Estimated by a model fitted to DFT

Calculations on AlB₂(0001)/Mo₃Si(100) with surrogate r²SCAN+rVV10 yield a work of separation W_sep of 3.7 J/m^2.
With surrogate r²SCAN+rVV10, we obtain for Nb(110)/TmTl(111) a work of separation W_sep of 2.64 J/m^2.
Calculations on Pnma PtGe(001) on Pnma Co2Si(001) with surrogate r²SCAN+rVV10 yield a work of separation W_sep of 2.91 J/m^2.
Calculations on CuPd(110) in contact with ZnAl₂O₄(001) with surrogate r²SCAN+rVV10 (remark: this method failed a lab check: a work of adhesion's change between two substrates) yield a work of separation W_sep of 1.32 J/m^2.
Calculations on KHgF₃(100)/HfSe₂(0001) with surrogate r²SCAN+rVV10 yield a work of separation W_sep of 0.34 J/m^2.
With surrogate r²SCAN+rVV10, we obtain for Ti₅Si₃(101̄1)/Nb₂B₃(010) a work of separation W_sep of 4.5 J/m^2.
With surrogate r²SCAN+rVV10, we obtain for Pm-3m VTc(110) on P63/mmc Cd(10-10) a work of separation W_sep of 2.82 J/m^2.
With surrogate r²SCAN+rVV10, we obtain for Pm-3n Nb3Ge(110) on Fd-3m Bi2Ru2O7(110) a work of separation W_sep of 5.2 J/m^2.
With surrogate r²SCAN+rVV10, we obtain for FeSn(0001)/Ir₂P(111) a work of separation W_sep of 3.56 J/m^2.
Calculations on ZrW₂(110)/FePt(100) with surrogate r²SCAN+rVV10 yield a work of separation W_sep of 5.99 J/m^2.
Calculations on PtSe₂(0001)/Si(111) with surrogate r²SCAN+rVV10 (remark: this method failed a lab check: work of separation) yield a work of separation W_sep of 1.65 J/m^2.
Calculations on NdPt₂(110)/PtIn₂(110) with surrogate r²SCAN+rVV10 yield a work of separation W_sep of 2.4 J/m^2.
With surrogate r²SCAN+rVV10, we obtain for MnF₂(110)/MgGeN₂(100) a work of separation W_sep of 1.42 J/m^2.
With surrogate r²SCAN+rVV10, we obtain for Rb₂Se(110)/CrSBr(001) a work of separation W_sep of 0.27 J/m^2.
With surrogate r²SCAN+rVV10, we obtain for HfSiO₄(110)/MgV₂O₆(001) a work of separation W_sep of 1.16 J/m^2.
With surrogate r²SCAN+rVV10, we obtain for Li₂ZrF₆(202̄1)/KI(100) a work of separation W_sep of 0.17 J/m^2.